Approximate values from a learned model for materials that may not exist

1. CrTi2N3 (space group P4/nmm): ML-DFT-r2SCAN unscreened plasma frequency 4.3 eV
2. orthorhombic BaCa5Ag6 (space group Immm, #71): ML-DFT-r2SCAN unscreened plasma frequency 4.6 eV